# Properties predicted by machine learning for materials that may not exist

According to ML-r²SCAN+rVV10, C10H9ClN4Se (P-1) has an elastic constant (C44) of 5.4 GPa.

At the ML-DFT-r2SCAN level, CaHf2N3 (Immm) shows an elastic constant (C44) of 75.5 GPa.